Formula	Symmetry	System	Theory	Remark	Result
Na2Y2GeIrO10	P21/c	-	ML-r2SCAN, averaged at 300 K, over all directions	-	direction-averaged hole mass 7.9 m0
orthorhombic Ni₁₂FeAu₃	Pmmm	-	ML-DFT (r2SCAN)	-	Drude plasma energy ħΩ_p 5.18 eV
tetragonal AGGS	I-4	point defect Ba_Ag, in the growth that favours it most	ML-r2SCAN with HSE06 band edges	further charges may be stable	formation energy for EF in the middle of the band gap 1.70 eV
monoclinic Pd₄AgS	C2/c	-	ML-DFT (r2SCAN)	-	Drude plasma energy ħΩ_p 3.21 eV
amorphous titanium hafnium tantalum lanthanum oxide (Ti₀.₄Hf₀.₂₄Ta₀.₁₈La₀.₁₈O₂)	-	-	ML-r2SCAN+rVV10	a learned potential made the glass	Young modulus 111 GPa
trigonal BaPtWO₆	P312	(11-22) surface plane, from the bulk band edges	ML-DFT (r2SCAN)	-	ionization potential 6.17 eV
TiP/β-Ga₂O₃ (-201) Schottky junction	-	-	ML-r2SCAN with HSE06 band edges	this method failed a lab check	ΦBn -0.18 eV
La0.5Bi0.5Ga0.5In0.5O3/La0.5Y0.5ScO3 on SrTiO3(001)	-	-	an ML model of a dielectric-dependent hybrid with spin–orbit coupling	this method failed a lab check	conduction band offset (La₀.₅Y₀.₅ScO₃ relative to La₀.₅Bi₀.₅Ga₀.₅In₀.₅O₃) 1.66 eV